| Formula | Functional | Remark | Vth change [V] |
|---|---|---|---|
| amorphous SiO2/HfO2 with an oxide layer of 75% Mg and 25% Sc | ML-r2SCAN | a learned potential made the glass; this method failed a lab check; the HfO2 is largely crystalline | -0.31 |
| amorphous SiO2/HfO2 with a mixed-oxide dipole layer (75% Sn, 25% Ge) | ML-r2SCAN | a learned potential made the glass; this method failed a lab check; the HfO2 is largely crystalline | -0.04 |
| amorphous SiO2/HfO2 with a mixed-oxide dipole layer (50% Ag, 50% Gd) | ML-r2SCAN | a learned potential made the glass; this method failed a lab check; the HfO2 is largely crystalline | -0.84 |
| amorphous SiO2/HfO2 with a mixed-oxide dipole layer (50% Dy, 50% In) | ML-r2SCAN | a learned potential made the glass; this method failed a lab check; the HfO2 is largely crystalline | -0.25 |
| amorphous SiO2/HfO2 with a mixed-oxide dipole layer (75% La, 25% Te) | ML-r2SCAN | a learned potential made the glass; this method failed a lab check; the HfO2 is largely crystalline | -0.62 |
| amorphous SiO2/HfO2 with a mixed-oxide dipole layer (75% Ho, 25% Sc) | ML-r2SCAN | a learned potential made the glass; this method failed a lab check; the HfO2 is largely crystalline | -0.30 |
| amorphous SiO2/HfO2 with a mixed-oxide dipole layer (75% Yb, 25% Na) | ML-r2SCAN | a learned potential made the glass; this method failed a lab check; the HfO2 is largely crystalline | -0.71 |
| amorphous SiO2/HfO2 interface with 10.9×10¹⁴ niobium atoms per cm² added as an oxide layer | ML-r2SCAN | a learned potential made the glass; this method failed a lab check; the HfO2 is largely crystalline | -0.24 |
| amorphous SiO2/HfO2 with a mixed-oxide dipole layer (50% W, 50% Bi) | ML-r2SCAN | a learned potential made the glass; this method failed a lab check; the HfO2 is largely crystalline | -0.48 |
| amorphous SiO2/HfO2 with a mixed-oxide dipole layer (75% Mg, 25% Gd) | ML-r2SCAN | a learned potential made the glass; this method failed a lab check; the HfO2 is largely crystalline | -0.38 |
| amorphous SiO2/HfO2 with an oxide layer of 75% Th and 25% Nb | ML-r2SCAN | a learned potential made the glass; this method failed a lab check; the HfO2 is largely crystalline | -0.29 |
| amorphous SiO2/HfO2 with a mixed-oxide dipole layer (50% Na, 50% Nb) | ML-r2SCAN | a learned potential made the glass; this method failed a lab check; the HfO2 is largely crystalline | -1.03 |
| amorphous SiO2/HfO2 with a mixed-oxide dipole layer (75% Y, 25% Cs) | ML-r2SCAN | a learned potential made the glass; this method failed a lab check; the HfO2 is largely crystalline | -0.79 |
| amorphous SiO2/HfO2 with an oxide layer of 50% Dy and 50% In, at 10.9×10¹⁴ cations/cm² | ML-r2SCAN | a learned potential made the glass; this method failed a lab check; the HfO2 is largely crystalline | -0.25 |
| amorphous SiO2/HfO2 with a mixed-oxide dipole layer (75% Sn, 25% Eu) | ML-r2SCAN | a learned potential made the glass; this method failed a lab check; the HfO2 is largely crystalline | -0.12 |
| amorphous SiO2/HfO2 with a mixed-oxide dipole layer (75% Pm, 25% In) | ML-r2SCAN | a learned potential made the glass; this method failed a lab check; the HfO2 is largely crystalline | -0.46 |